Predictions of a model fitted to DFT for real and hypothetical materials (not simulated directly).

According to ML-HSE06 hybrid DFT, a La2Zn3PtO8(11-3) slab (P21/c) (from the bulk band edges) has an ionisation energy of 6.0 eV.

At the ML-r2SCAN meta-GGA level, an antifluorite Be2C(331) slab (from the bulk band edges) shows an ionisation energy of 4.2 eV.

At the ML-r2SCAN meta-GGA level, a beta-CaB4O7(010) slab (from the bulk band edges) shows an ionisation energy of 7.3 eV.

According to ML-HSE06 hybrid DFT, a LaCeBr6(10-11) slab (P-6) (from the bulk band edges) has an ionisation energy of 7.5 eV.